# Estimates from a network trained on simulations for known or invented materials

The (100) surface of MgNi4H4 (I4/m) was studied in ML-r2SCAN meta-GGA, where its surface energy equals 1.25 J/m2. Within ML-r2SCAN meta-GGA, the ordered Sn0.25Ge0.25Si0.5(120) surface (Pna2_1) is found to have a surface energy of 1.03 J/m2. Within ML-r2SCAN meta-GGA, the VZr2N2(111) surface (Fddd) is found to have a surface energy of 2.00 J/m2. Within ML-r2SCAN meta-GGA, the SrCr2AsPb2O11(110) surface (Pna2_1) is found to have a surface energy of 0.43 J/m2.